# Values estimated by a neural network for known or invented materials

Within ML-HSE06, MgVO₃F (space group P2₁/c) is found to have an estimated band gap of 4.51 eV. Ba₄Zn₂Ga₃Ge₃Pt₈ (space group P-4m2) was studied in ML-r²SCAN, where its energy of formation equals -0.79 eV/atom. Within an ML model of a dielectric-dependent hybrid+SOC, the β-Ga₁.₇₅In₀.₂₅O₃/β-Ga₁.₂₅Al₀.₇₅O₃ interface, strained to β-Al₀.₅In₀.₂₅Ga₁.₂₅O₃ (−201) (remark: this method failed a lab check) is found to have a hole barrier from the first layer into the second of 0.19 eV. Within ML-r²SCAN, Ra3In4O9 (space group R-3m) is found to have a mean electron mass of 0.233 m_e. Within ML-r²SCAN with hybrid band edges, the a-Si₀.₇Zr₀.₃O₂/MoS₂ monolayer interface (remark: a learned potential made the glass; this method failed a lab check) is found to have an electron barrier of 2.59 eV. a-Si-Al-Y-B-O-N (cation ratio Si:Al:Y:B = 52:33:9:6, N/(N+O) = 0.15) was studied in ML-r²SCAN with HSE06's shift (remark: a learned potential made the glass; this method failed a lab check), where its estimated Tauc gap equals 5.67 eV. The (11-2) facet of Al(OH)₂I·2H₂O (space group C2/c) was studied in ML-r²SCAN, where its ionization energy equals 6.36 eV. Ca–Mg–Al metallic glass (65 at.% Ca, 24 at.% Mg and 11 at.% Al) was studied in ML-r²SCAN (remark: a learned potential made the glass; the modulus is about 15% above a fully relaxed glass's), where its Young's modulus equals 21.6 GPa.